Machine-learning estimates, not calculations

surrogate r²SCAN+rVV10 predicts that Pnma IrSi(101) on P63/mmc TaS2(0001) has a work of separation of 1.23 J/m^2. surrogate r²SCAN+rVV10 gives P4/mbm Nb3Si2(100) on I4/mmm Ba2ZrS4(001) (remark: this method failed a lab check: work of separation) a work of separation of 1.78 J/m^2. surrogate r²SCAN+rVV10 gives the rhombohedral MoB$_2$ (10-14)/tetragonal Y$_2$BiO$_2$ (101) interface a work of separation of 1.42 J/m^2. surrogate r²SCAN+rVV10 gives the monoclinic Zn$_2$V$_2$O$_7$ (110)/monoclinic LaNbO$_4$ (22-1) interface a work of separation of 1.65 J/m^2. surrogate r²SCAN+rVV10 predicts that the tetragonal CoGa$_3$ (001)/orthorhombic NiB (010) interface has a work of separation of 2.7 J/m^2. surrogate r²SCAN+rVV10 predicts that Fddd Sc2Se3(001) on I-42d CuGaSe2(110) has a work of separation of 1.02 J/m^2. surrogate r²SCAN+rVV10 predicts that the tetragonal CsAgO (100)/hexagonal MoSe$_2$ (0001) interface has a work of separation of 0.2 J/m^2. surrogate r²SCAN+rVV10 gives the tetragonal CoPt (001)/monoclinic Nb$_2$Se (001) interface a work of separation of 2.57 J/m^2. surrogate r²SCAN+rVV10 predicts that the orthorhombic IrGe (011)/cubic AcH$_2$ (111) interface has a work of separation of 2.19 J/m^2. surrogate r²SCAN+rVV10 gives the hexagonal Ru (0001)/orthorhombic SrV$_2$O$_6$ (100) interface (remark: this method failed a lab check: work of separation) a work of separation of 0.78 J/m^2. surrogate r²SCAN+rVV10 gives the cubic LiTl (100)/cubic Y$_2$Ti$_2$O$_7$ (100) interface (remark: this method failed a lab check: work of separation) a work of separation of 1.38 J/m^2. surrogate r²SCAN+rVV10 predicts that the monoclinic Nb$_6$C$_5$ (11-1)/cubic La$_2$Zr$_2$O$_7$ (110) interface (remark: this method failed a lab check: work of separation) has a work of separation of 1.3 J/m^2. surrogate r²SCAN+rVV10 gives P63/mmc V2GaC(10-10) on F-43m InP(110) (remark: this method failed a lab check: work of separation) a work of separation of 1.1 J/m^2. surrogate r²SCAN+rVV10 gives the hexagonal SrAg$_5$ (10-10)/hexagonal AlB$_2$ (10-11) interface a work of separation of 1.77 J/m^2. surrogate r²SCAN+rVV10 predicts that Pm-3m PrHg(110) on Fm-3m NaCl(110) (remark: this method failed a lab check: work of separation) has a work of separation of 0.79 J/m^2. surrogate r²SCAN+rVV10 predicts that the cubic TbZn (100)/tetragonal Nb$_3$Si (110) interface has a work of separation of 3.52 J/m^2.